# Approximate values from a learned model for real and hypothetical materials (not calculations)

According to ML-r2SCAN, FeZrCo glass (atomic ratio Fe:Zr:Co = 46:34:20) (remark: a learned potential made the glass; the modulus is about 15% above a fully relaxed glass's) has a Young's modulus of 107 GPa.